# Surrogate-model predictions for materials that may not exist

We ran ML-r²SCAN on Ni and Sb on each other's sites in Ni<sub>2</sub>CrSb [#194] (charge: 0) and found that its energy cost of swapping two nearby atoms is 2.22 eV.
When a crystalline NbRu/amorphous HfO<sub>2</sub> gate stack is calculated with ML-r²SCAN (remark: a learned potential made the glass), the work per unit area to separate the interface without relaxation is 3.18 J/m².
We ran ML-r2SCAN+U on Li<sub>12</sub>TaMnCo<sub>7</sub>O<sub>19</sub> [#1] and found that its CBM effective mass is 13.2 m_e.
When Pnma GeS(001) on Cmcm KCuO2(010) is calculated with ML-r2SCAN+rVV10 (remark: this method failed a lab check), the ideal work of separation is 0.21 J/m².
When BaCaZn2Si6 [Cm] is calculated with ML-r2SCAN+rVV10, the predicted VBM–CBM gap is 0.00 eV.
We ran ML-r2SCAN+rVV10 on PSiCu<sub>4</sub> [#143] and found that its ΔH<sub>f</sub> is -0.05 eV/atom.
When CuRhTe<sub>4</sub> [#10] is calculated with ML-r²SCAN (remark: without LO-TO splitting), the highest-frequency Γ mode without LO–TO splitting is 209 cm⁻¹.
When SrCa<sub>2</sub>Al<sub>11</sub>Zn<sub>15</sub>Cu<sub>2</sub> [#157] is calculated with ML-r²SCAN, the plasma frequency is 3.94 eV.
When the MgI<sub>2</sub>(01-11) (P-3m1)/Ba<sub>3</sub>P<sub>2</sub>O<sub>8</sub>(0001) (R-3m) heterointerface is calculated with ML-r2SCAN+rVV10 with HSE06 band edges, the valence band offset E<sub>v</sub>(MgI<sub>2</sub>) − E<sub>v</sub>(Ba<sub>3</sub>P<sub>2</sub>O<sub>8</sub>) is -0.85 eV.
We ran ML-r2SCAN, without spin-orbit coupling, over all directions on MgBeTe<sub>2</sub> [#122] and found that its CBM effective mass is 0.39 m_e.
When BaTiO3/NaSbO3 on NdScO3(001) is calculated with an ML model of a dielectric-dependent hybrid + spin-orbit coupling (remark: this method failed a lab check), the valence band offset E<sub>v</sub>(BaTiO<sub>3</sub>) − E<sub>v</sub>(NaSbO<sub>3</sub>) is 0.81 eV.
When LaGaOS<sub>2</sub> [#57] is calculated with ML-r2SCAN+rVV10, the CBM effective mass is 0.83 m_e.
We ran ML-r²SCAN on Lu<sub>2</sub>AgCd(331) surface [#225] and found that its work function is 3.57 eV.
We ran ML-r²SCAN on Lu<sub>2</sub>Ti<sub>3</sub>VSn<sub>4</sub>PdPt [#25] and found that its predicted VBM–CBM gap is 0.00 eV.
When amorphous Te<sub>0.63</sub>Sb<sub>0.31</sub>Li<sub>0.06</sub> is calculated with ML-r2SCAN+rVV10 (remark: a learned potential made the glass), the density is 5.75 g/cm³.
We ran ML-r2SCAN+rVV10 on Rb2O2 [P63/mmc] and found that its B<sub>0</sub> is 33.2 GPa.